Surrogate-model predictions

We ran surrogate r2SCAN on Bi interstitial carrying total charge +5 in SrTiO3 (tetragonal) and found that its energy barrier for diffusion (excluding formation) is 2.48 eV.

When Pd interstitial in charge state +1 in YOF in R-3m (rhombohedral) is calculated with estimated HSE06, the activation energy for migration is 1.66 eV.

We ran estimated r2SCAN on interstitially diffusing F in fluorite-type NiSi2 and found that its migration barrier is 0.71 eV.

When vacancy-mediated N_P (V_P partner), q = -3 in GaP in F-43m (zinc-blende) is calculated with surrogate r2SCAN, the migration barrier is 2.64 eV.

When the interstitial Ru atom [+3] in Al2O3 (θ-phase) is calculated with ML-HSE06, the migration barrier is 1.51 eV.

We ran ML-predicted HSE06 on S_Si bound to a nearest-neighbour Si vacancy with charge 0 in 4H-SiC and found that its long-range migration barrier is 5.5 eV.

We ran surrogate HSE06 on the interstitial Au atom [+3] in hafnon, HfSiO4 and found that its migration barrier is 1.02 eV.

We ran ML-HSE06 on Se migration by the interstitial mechanism in C in Fd-3m (diamond-cubic, charge +2) and found that its energy barrier for diffusion (excluding formation) is 4.84 eV.

When Ga on the N site paired with a N vacancy, q = -1 in wurtzite AlN is calculated with ML-estimated r2SCAN, the migration barrier is 4.67 eV.

We ran ML-predicted r2SCAN on interstitial S atoms carrying total charge +2 in ZnSe in F-43m (zinc-blende) and found that its long-range migration barrier is 0.81 eV.

When Si atom at an interstitial site with charge -2 in HfO2 (polar orthorhombic) is calculated with estimated r2SCAN, the activation energy for migration is 0.98 eV.

We ran ML-r2SCAN on As hopping via vacancies in SiO2 in P3221 (α-quartz, on O's site, paired with a vacancy of O, charge +1) and found that its migration energy is 3.93 eV.